Estimated by a model fitted to DFT

A single Fe interstitial adjacent to substitutional N on the O site in polar orthorhombic HfO2 was studied in surrogate HSE06, where its neutral-state association energy equals 2.3 eV.
Within ML-HSE06, substitutional Al on the Ga site and Te substituting for N side by side in wurtzite GaN is found to have a stabilization energy of the pair in Al_Ga(0) + Te_N(+2) → Al_Ga–Te_N(+2) of 0.04 eV.
A nearest-neighbor pair of a H interstitial and Sn on the Al site in α-Al2O3 was studied in estimated HSE06, where its pair binding energy at total charge -2 equals 0.3 eV.